Learned estimates of DFT results

Formula  Case  Theory  Formation energy of a close antisite pair [eV]
TaMn$_2$ Laves phase  Mn/Ta site exchange, charge: 0  ML-r²SCAN+rVV10  1.09